Estimated by a model fitted to DFT

* bixbyite In2O3 [Ia-3], Be substituting for In adjacent to F substituting for O: ML-predicted HSE06 association energy for Be_In(0) + F_O(+1) → Be_In–F_O(+1) 0.5 eV
* β-Ga2O3, Li at a Ga site paired with a Na atom at an interstitial site: ML-HSE06 binding energy (positive if they attract) (Li_Ga(-1) + Na_i(+1) → Li_Ga–Na_i(0)) 1.1 eV
* diamond, one P atom in place of a host C atom in the first coordination shell of the H interstitial: surrogate HSE06 energy released by the reaction P_C(+1) + H_i(+1) → P_C–H_i(+2) -1.22 eV
* 4H-SiC, complex of a Co_i interstitial and a Na_i interstitial: estimated HSE06 neutral complex dissociation energy 0.95 eV
* monoclinic HfO2 [P21/c], Li substituting for Hf adjacent to Nb on the Hf sublattice: surrogate HSE06 binding energy associated with Li_Hf(-3) + Nb_Hf(+1) → Li_Hf–Nb_Hf(-2) 1.01 eV
* HfZrO4 [Pc], Be on Hf's site next to Re on Zr's site, an ordered alloy: estimated HSE06 binding energy associated with Be_Hf(-2) + Re_Zr(-1) → Be_Hf–Re_Zr(-3) -0.04 eV
* wurtzite GaN, Cl replacing a N atom paired with Zn on the Ga site: estimated HSE06 complex binding energy for total charge +1 1.54 eV
* α-quartz SiO2, interstitial H next to interstitial K: ML-predicted HSE06 binding energy associated with H_i(-1) + K_i(+1) → H_i–K_i(0) 1.84 eV
* zinc-blende InP, nearest-neighbor pair of zinc substituting for indium and a titanium atom occupying an indium site: estimated HSE06 binding energy for all-neutral constituents 1.33 eV
* anatase TiO2 [I41/amd], Cr interstitial adjacent to P occupying one Ti site: ML-predicted HSE06 equilibrium binding energy at the host's own trapped hole's level 0.23 eV
* silicon, nearest-neighbour configuration of a single F interstitial and interstitial Cl: estimated HSE06 equilibrium binding energy at the valence band's top 0.17 eV
* hexagonal La2O3, Ba_La-N_O pair: surrogate HSE06 reaction energy gain for Ba_La(-1) + N_O(0) → Ba_La–N_O(-1) 0.01 eV
* bulk hexagonal BN, complex of a bromine atom occupying a nitrogen site and a tin atom occupying a boron site: estimated HSE06 binding energy of the pair in charge state -1 1.22 eV
* zinc-blende GaAs [F-43m], Li atom at an interstitial site beside substitutional Ca on the Ga sublattice: ML-estimated HSE06 Fermi-level-dependent binding energy at the valence band's top 0.43 eV
* InGaZnO4 [P2/m], Ca occupying one In site with Si on the In sublattice as its nearest neighbour, an ordered alloy: estimated HSE06 defect-pair binding energy for Ca_In(+1) + Si_In(+1) → Ca_In–Si_In(+2) 0.37 eV
* wurtzite ZnO, Zn monovacancy adjacent to a single O atom replacing Zn: surrogate HSE06 binding energy evaluated at the valence band's top 1.03 eV